Formula & Symmetry & System & Theory & Remark & Result \\
\hline
TiMo$_{3}$F$_{15}$ & C2 & - & ML-r2SCAN+U & without LO-TO splitting & top optical phonon 702 cm⁻¹ \\
La$_{4}$N$_{2}$Cl & R$\bar{3}$m & - & ML-r2SCAN+rVV10 & - & energy of formation -1.52 eV per atom \\
Ca$_{3}$C$_{6}$P$_{2}$ & P$\bar{3}$m1 & - & ML-DFT-r2SCAN & - & plasma frequency 3.17 eV \\
Hf$_{2}$MnRh$_{2}$ & Cmce & - & ML-DFT-r2SCAN & without LO-TO splitting & top optical phonon 246 cm⁻¹ \\
AlIn3S4 & P21/c & - & ML-r2SCAN+D4 & - & bulk modulus 27.5 GPa \\
Hf$_{3}$Sb & Pm$\bar{3}$n & - & ML-DFT-r2SCAN & - & resistivity at 300 K 78 μΩ cm \\
B2 VTc(110)/zinc-blende ZnTe(100) stack & - & - & ML-r2SCAN+rVV10 & this method failed a lab check & work of separation 2.09 J/m² \\
Mo & Im$\bar{3}$m & dilute-limit Ca incorporation & ML-DFT-r2SCAN & - & heat of solution from its element 2.86 eV \\